ML estimates for real and hypothetical materials:

We ran ML-r2SCAN+rVV10 with HSE06 band edges on monoclinic AlGa3N4 (010) [wurtzite (11-20)] contacted by pyrochlore Bi2Ru2O7 (100) (remark: this method failed a lab check) and found that its electron injection barrier is 2.01 eV.
When orthorhombic CaCl2 (100) contacted by L12 Ni3Si (111), fit 4 is calculated with ML-r2SCAN+rVV10 with HSE06 band edges (remark: this method failed a lab check), the electron injection barrier is 3.22 eV.
When Fm-3m Ir2P(100) on P6322 BaAl2O4(0001) is calculated with ML-r2SCAN+rVV10 with HSE06 band edges (remark: this method failed a lab check), the electron injection barrier is 2.13 eV.
When monoclinic SrSiO3 (10-1) contacted by fcc Al (110) is calculated with ML-r2SCAN+rVV10 with HSE06 band edges (remark: this method failed a lab check), the electron injection barrier is 1.37 eV.